Estimated by a model fitted to DFT

ML-estimated HSE06 run on 2H-WSe2, beryllium atom occupying a tungsten site paired with substitutional silicon on the tungsten sublattice finished: binding energy of the pair in charge state -2 = 0.37 eV
ML-estimated HSE06 run on wurtzite GaN in P63mc, Si substituting for N as a nearest neighbour of one Ca atom in place of a host Ga atom (remark: shallow levels aren't counted) finished: ε(-1/-2) above the valence band maximum = 2.41 eV
estimated HSE06 run on ZnO in P63mc, Ni on interstitial sites in the 0 charge state, wurtzite finished: hopping barrier for long-range diffusion = 0.8 eV
estimated HSE06 run on silicon, nearest-neighbour pair of Pt at a site normally held by Si and a single Ge atom replacing Si finished: energy gain upon Ge_Si(0) + Pt_Si(-1) → Ge_Si–Pt_Si(-1) = 0.01 eV